Predictions of a model fitted to DFT (not simulated directly)

Q: What does ML-r2SCAN+rVV10 give for Ge3B6Pb3O8 (R-3m)?
A: The predicted band gap is 1.3 eV.

Q: What does ML-r2SCAN give for the GaAs(001)–VNi<sub>2</sub> interface?
A: The interface energy is 1.0 J/m².

Task: estimate the ML-r2SCAN+rVV10 with HSE06 band edges result for I41/amd TaBO4(110) on P-3m1 CaI2(0001).
Answer: valence offset (film less substrate) -2.9 eV

Q: What does ML-HSE06 give for Zn5Sn2 (P-3c1)?
A: The predicted band gap is 0.0 eV.

Task: estimate the ML-HSE06 result for neutral V<sub>Te</sub> in Cd<sub>4</sub>MgTe<sub>5</sub> (P6<sub>3</sub>/mcm, hexagonal) (Te-rich growth conditions).
Answer: defect formation energy 2.4 eV

Task: estimate the ML-r2SCAN+rVV10 result for the (1 1 1) surface of HfTaVB<sub>6</sub>W (Amm2, orthorhombic).
Answer: surface energy 2.9 J/m2

Q: What does ML-r2SCAN give for a crystalline IrN/amorphous HfO<sub>2</sub> stack, interfacial oxygen 2 nm⁻² (remark: a learned potential made the glass)?
A: The unrelaxed work of separation is 2.6 J/m².

Q: What does ML-r2SCAN give for CuNa<sub>4</sub>PoSO<sub>5</sub> (I4/m, tetragonal)?
A: The hole mass is 6 m_e.

Q: What does ML-r2SCAN give for LaV2Ni4As4 (Pm)?
A: The plasma frequency is 1.2 eV.

Task: estimate the ML-r2SCAN+rVV10 result for PtS<sub>2</sub>(0001) (P-3m1) grown on MgB<sub>7</sub>(011) (Imma) (remark: this method failed a lab check).
Answer: work of separation 1.1 J/m²

Task: estimate the ML model of a learned potential result for amorphous 24.5Al<sub>2</sub>O<sub>3</sub>·36.1MgO·34.8SiO<sub>2</sub>·4.5Ta<sub>2</sub>O<sub>5</sub>.
Answer: density 3.2 g/cm³

Q: What does ML-r2SCAN give for a neutral Pd vacancy in Zr5Pd4 (I4/m) (Pd-rich)?
A: The defect formation energy is 2.5 eV.

Q: What does ML-r2SCAN+rVV10 give for Al(100) (Fm-3m) grown on TaNi<sub>2</sub>(112) (I4/mmm) (remark: this method failed a lab check)?
A: The work of separation is 4.3 J/m².

Q: What does ML-r2SCAN give for the AlGaN<sub>2</sub>(10-10)–AuCu<sub>3</sub> interface?
A: The interface energy is 1.9 J/m².

Task: estimate the ML-r2SCAN+rVV10 with HSE06 band edges result for monolayer arsenene supported on Mo(111) (remark: this method failed a lab check).
Answer: electron barrier 1.1 eV

Q: What does ML-r2SCAN give for Al and Ge on each other's sites in Al2GeO4F2 (Pnma) (charge: 0)?
A: The energy to exchange two nearby atoms is 0.9 eV.